amorphous Sr63Al19Si18 oxide by ML-r2SCAN meta-GGA (remark: a learned potential made the glass) → predicted E_gap (incl. tail states) 3.7 eV
amorphous La68Si32 oxide by ML-HSE06 hybrid DFT (remark: a learned potential made the glass) → predicted E_gap (incl. tail states) 5.4 eV
glassy Ta2O5–Y2O3–Al2O3 (42 mol% Ta2O5, 32 mol% Y2O3, 26 mol% Al2O3) by ML-r2SCAN meta-GGA (remark: a learned potential made the glass) → predicted E_gap (incl. tail states) 4.0 eV
glassy Si0.58Y0.23Ti0.19O1.39N0.33 by ML-r2SCAN meta-GGA (remark: a learned potential made the glass) → predicted E_gap (incl. tail states) 2.5 eV
glassy Si0.68Y0.32O1.63N0.14 by ML-HSE06 hybrid DFT (remark: a learned potential made the glass) → predicted E_gap (incl. tail states) 5.1 eV
glassy SiO2–La2O3–MgO–TiO2 (83.9 mol% SiO2, 7.5 mol% La2O3, 4.3 mol% MgO, 4.3 mol% TiO2) by ML-r2SCAN meta-GGA (remark: a learned potential made the glass) → predicted E_gap (incl. tail states) 3.8 eV
glassy La2O3–SiO2–Al2O3 (31.4 mol% La2O3, 54 mol% SiO2, 14.6 mol% Al2O3) by ML-r2SCAN meta-GGA (remark: a learned potential made the glass) → predicted E_gap (incl. tail states) 4.5 eV
glassy Si0.59Ti0.32Al0.09O1.65N0.2 by ML-HSE06 hybrid DFT (remark: a learned potential made the glass) → predicted E_gap (incl. tail states) 3.6 eV
amorphous Si71Y26Ni3 oxynitride with 30% N by ML-r2SCAN meta-GGA (remark: a learned potential made the glass) → predicted E_gap (incl. tail states) 3.4 eV
glassy Al2O3–Ta2O5–SiO2 (27.3 mol% Al2O3, 24.2 mol% Ta2O5, 48.5 mol% SiO2) by ML-r2SCAN meta-GGA (remark: a learned potential made the glass) → predicted E_gap (incl. tail states) 3.8 eV
amorphous Si89La8Mg3 oxynitride with 20% N by ML-r2SCAN meta-GGA (remark: a learned potential made the glass) → predicted E_gap (incl. tail states) 3.6 eV
glassy Al2O3–SiO2–Y2O3–Sc2O3 (36.7 mol% Al2O3, 43.8 mol% SiO2, 14.1 mol% Y2O3, 5.5 mol% Sc2O3) by ML-r2SCAN meta-GGA (remark: a learned potential made the glass) → predicted E_gap (incl. tail states) 4.5 eV
amorphous Ga37Sb8Te33Se22 by ML-HSE06 hybrid DFT (remark: a learned potential made the glass) → predicted band gap (tail states excluded) 1.9 eV
glassy As44Sb45Se11 (at.%) by ML-HSE06 hybrid DFT (remark: a learned potential made the glass) → predicted band gap (tail states excluded) 1.3 eV
amorphous Ge71Ti22La7 oxide by ML-HSE06 hybrid DFT (remark: a learned potential made the glass) → predicted E_gap (incl. tail states) 4.7 eV
glassy As37Sb15Se48 (at.%) by ML-r²SCAN+D3 (remark: a learned potential made the glass) → predicted band gap (tail states excluded) 1.5 eV